Surrogate-model predictions

crystal, system, functional, binding energy (positive if they attract) (Re_Hf(+3) + Y_Hf(-1) → Re_Hf–Y_Hf(+2)) [eV]
baddeleyite-type HfO2, Y on the Hf sublattice with Re occupying one Hf site as its nearest neighbour, ML-estimated HSE06, 0.76